Estimated by a model fitted to DFT

We ran ML-predicted r2SCAN+rVV10 on a cubic titanium nitride (100)/cubic ZrRh3 (110) stack and found that its work of separation (WoS) is 2.82 J/m².
When Pmmn RuB2(100) on Fm-3m ZrB12(111) is calculated with ML-predicted r2SCAN+rVV10, the work of separation (WoS) is 4.68 J/m².